About these data: all values are estimated by a machine-learned model of the named method and are neither calculated nor measured. Some random noise has been added.

The estimated r2SCAN interfacial work of separation for Cu(111) deposited over Ti at 1/3 monolayer coverage on B-ended aluminium diboride-type ZrB2(0001) (remark: not checked against measurements) is 3.2 J/m2.
For reference, the estimated r2SCAN+rVV10 film-substrate work of separation (including relaxation, with the impurity remaining on the surface where it is more stable) for Bi(0001) in contact with Ta-ended aluminium diboride-type TaB2(0001) across an interface containing O at a dose of 2.4e14 cm^-2 (remark: this method has passed no lab check, and failed one on pairs that react) is 1.6 J/m2.
Based on estimated r2SCAN, the relaxed work of separation (impurity left on the energetically preferred surface) for Cr(110) on fluorite-type SrF2(111) with an amount of C equivalent to 0.44 ML trapped beneath the film (remark: not checked against measurements) is estimated at 0.5 J/m².
For reference, the estimated r2SCAN work of separation (relaxed separated slabs minus the joined interface, per unit area, with the impurity on its preferred side) for Pb(111) deposited over Cl at a coverage of 1.88 ML on scheelite-type HfGeO4(112) (remark: not checked against measurements) is about 0.61 J/m2.
System: the Ni(001)-on-rock salt-type VC(001) interface carrying N at a dose of 1.0e15 cm^-2 (remark: not checked against measurements); functional: estimated r2SCAN; relaxed separation work (lower of the values for leaving the impurity on the film or on the substrate): about 1.1 J/m².
Q: What is the estimated r2SCAN relaxed adhesion energy (work per area to split the interface, minimized over which surface keeps the impurity) for Co2Si-type Ni2Si(100) covered first with O at 1/2 monolayer coverage and then with Ta(110) (remark: not checked against measurements)? A: 1.3 J/m².
Estimated r2SCAN+rVV10 | Pd(111)/delafossite-type PtCoO2(11-20) with 0.61 ML of F between film and substrate (remark: this method has passed no lab check, and failed one on pairs that react) | work of separation | 2.23 J/m²
The estimated r2SCAN functional places the work of adhesion (energy per area to part the interface into relaxed surfaces, leaving the impurity where the energy is lower) for W(110) on X1 oxyorthosilicate-type La2SiO5(-101) with H at a dose of 6.2e14 cm^-2 trapped beneath the film (remark: not checked against measurements) at about 0.5 J/m2.
Evaluating the separation energy per unit area (after relaxation, impurity kept on the side that minimizes the energy) for TiAl(101)/CaO(001) (rock salt structure) with C at an areal density of 10.2 nm^-2 between film and substrate (remark: this method failed a lab check: a work of adhesion's change between two substrates) with estimated r2SCAN+rVV10 gives about 1.64 J/m².
The short answer is that the estimated r2SCAN work of adhesion (energy per area to part the interface into relaxed surfaces, leaving the impurity where the energy is lower) for an interface holding N at 0.44 monolayer coverage between NiAl(110) and N-ended ε-Fe2N-type Ta2N(-12-11) (remark: not checked against measurements) is about 2.3 J/m².
Based on estimated r2SCAN+rVV10, the relaxed film-substrate work of separation for the Cr(110)/rock salt-type ZrN(110) stack with Zr at 0.12 monolayer coverage between the layers (remark: this method has passed no lab check, and failed one on pairs that react) is estimated at 2.8 J/m2.
Estimated r2SCAN predicts the relaxed separation work for Mo(110) on pseudobrookite-type Ta3N5(110) with Ti at 7.1 atoms per nm² where the two meet (remark: not checked against measurements) to be 2.45 J/m2.
The predicted interfacial work of separation for a film of Bi(0001) on B-ended ZrB2(0001) (aluminium diboride structure) with S at a dose of 3.5e14 cm^-2 at the interface (remark: not checked against measurements), using estimated r2SCAN, is 0.6 J/m².
Note that the estimated r2SCAN+rVV10 impurity-modified work of separation for the Ni(001)/delafossite-type PdCoO2(01-12) interface with an amount of Si equivalent to 2/3 ML (remark: this method has passed no lab check, and failed one on pairs that react) is about 3.2 J/m².
Within the estimated r2SCAN+rVV10 approximation, the film-substrate work of separation (including relaxation, with the impurity remaining on the surface where it is more stable) for Re(0001) deposited over an amount of C equivalent to 2/3 ML on rock salt-type MgO(110) (remark: this method failed a lab check: a work of adhesion's change between two substrates) takes the value about 2.2 J/m2.
Within estimated r2SCAN, the relaxed work of separation (impurity left on the energetically preferred surface) for a layer of Sn(100) on a substrate of Mo-ended cubic perovskite-type SrMoO3(001) with O at an areal density of 4.2 nm^-2 sandwiched between them (remark: not checked against measurements) comes to 0.1 J/m2.
With the estimated r2SCAN functional, the relaxed separation work (lower of the values for leaving the impurity on the film or on the substrate) for a film of Ir(111) on Ta2O5(110) (B-type pentoxide structure) with Al at a dose of 1.1e15 cm^-2 at the interface (remark: not checked against measurements) works out to 1.86 J/m².
Using estimated r2SCAN+rVV10, we find that the relaxed work of adhesion for Cu(001)/Pd2Si(11-21) (Fe2P structure) with B at 13.2 atoms per nm² between film and substrate (remark: this method has passed no lab check, and failed one on pairs that react) is 2.2 J/m².
